- Co3TiS5 (space group Cm), (001) surface plane: an ML model of the study of adsorption in HSE06+D4 (starting from r²SCAN+rVV10's structures) E_ads of CO (HSE06+D4) -1.1 eV
- La3ZnSi2 (space group P63/m), (0001) surface plane: ML-RPBE H adsorption energy (RPBE) -0.7 eV
- TiNbPd14 (space group P4/mmm), (112) surface plane: ML-r2SCAN r2SCAN E_ad(COOH) -1.6 eV
- Ta2CrAl (space group P-43m), (110) surface plane: ML-RPBE H adsorption energy (RPBE) -0.8 eV
- ZrTiCrMn2Ni (space group C2/m), (201) surface: ML-RPBE N adsorption energy (RPBE) -2.1 eV
- Pt2AgS (space group Fm-3m), (100) surface: an ML model of the study of adsorption in HSE06+D4 (starting from r²SCAN's structures) E_ads of OH (HSE06+D4) 0.5 eV
- Zr9Ga2C6 (space group P2/m), (001) surface plane: ML-r2SCAN energy of hydrogen adsorption with the regularized-restored SCAN (r²SCAN) functional -1.3 eV
- Ti3SiAu (space group Cmcm), (130) surface: an ML model of the study of adsorption in HSE06 (starting from r²SCAN's structures) O adsorption energy (HSE06) -2.9 eV
- Zn3WO5 (space group P-62c), (0001) surface plane: an ML model of the study of adsorption in HSE06+D4 (starting from r²SCAN's structures) hydrogen adsorption energy E_ads at the HSE06-D4 level -0.4 eV
- GaTiHf2C3N (space group R3m), (10-116) surface plane: ML-r2SCAN r2SCAN E_ad(NH3) -1.1 eV
- CaAuP (space group P63/mmc), (10-14) surface plane: an ML model of the study of adsorption in HSE06 (starting from r²SCAN+rVV10's structures) H adsorption energy (HSE06) -0.2 eV
- TiCo3 (space group P-6m2), (10-11) surface plane: ML-r2SCAN r2SCAN E_ad(OH) -1.7 eV